Estimates for ideal, clean interfaces

estimated r2SCAN+rVV10 run on bcc Mo(110) covered by tetragonal Cr₅B₃(001) finished: work of separation = 6.22 J/m²
estimated r2SCAN+rVV10 run on F-43m BeSe(110) on P42/mnm MgF2(110) finished: work of separation = 0.41 J/m²